Estimated by a model fitted to DFT

ZnS(110) (F-43m) on a GdGaO3(110) (Pnma) substrate by ML-r2SCAN+rVV10 -> interface separation energy 0.69 J m⁻²
Ti2InN(0001) (P63/mmc) on a NaMgF3(001) (Pnma) substrate by ML-r2SCAN+rVV10 (remark: this method failed a lab check: work of separation) -> interface separation energy 1.01 J m⁻²
Zr5Ge3(10-10) (P63/mcm) on a CaAg(001) (Cmcm) substrate by ML-r2SCAN+rVV10 -> interface separation energy 1.87 J m⁻²
Pm-3m AuZn(110) on Fd-3m LiGa(110) by ML-r2SCAN+rVV10 -> interface separation energy 1.88 J m⁻²
Fm-3m MgO(100) on Pm-3m KMgF3(100) by ML-r2SCAN+rVV10 -> interface separation energy 0.58 J m⁻²
Fm-3m Cs2ZrCl6(110) on R-3m Bi2Se3(0001) by ML-r2SCAN+rVV10 -> interface separation energy 0.15 J m⁻²
Na(110) bonded to B-terminated TaB2(0001) by ML-r2SCAN+rVV10 (remark: this method has passed no lab check, and failed one on pairs that react) -> work of interfacial separation per unit area 1.82 J m⁻²
Ti9Se2(010) (Pbam) on a Lu(0001) (P63/mmc) substrate by ML-r2SCAN+rVV10 -> interface separation energy 2.46 J m⁻²
Fm-3m Au(110) on Fm-3m DyH2(111) by ML-r2SCAN+rVV10 -> interface separation energy 2.41 J m⁻²
TaN(100) (Fm-3m) on a MgSe2(100) (Pa-3) substrate by ML-r2SCAN+rVV10 (remark: this method failed a lab check: work of separation) -> interface separation energy 1.41 J m⁻²
YPt2(111) (Fd-3m) on a PrHg(111) (Pm-3m) substrate by ML-r2SCAN+rVV10 -> interface separation energy 3.23 J m⁻²
NbN(100) (Fm-3m) on a Co2B(101) (I4/mcm) substrate by ML-r2SCAN+rVV10 -> interface separation energy 3.2 J m⁻²
VIr3(111) (Pm-3m) on a Ti2GaN(0001) (P63/mmc) substrate by ML-r2SCAN+rVV10 -> interface separation energy 5.99 J m⁻²
Mg(0001) on TiO2-ended SrTiO3(001) (cubic perovskite structure) by ML-r2SCAN+rVV10 (remark: this method failed a lab check: a work of adhesion's change between two substrates) -> work of interfacial separation per unit area 1.3 J m⁻²
Os(0001) bonded to Cu2O(111) by ML-r2SCAN+rVV10 (remark: this method failed a lab check: a work of adhesion's change between two substrates) -> work of interfacial separation per unit area 2.73 J m⁻²
NiSi2(110) (Fm-3m) on a Cu3NbS4(110) (P-43m) substrate by ML-r2SCAN+rVV10 (remark: this method failed a lab check: work of separation) -> interface separation energy 1.05 J m⁻²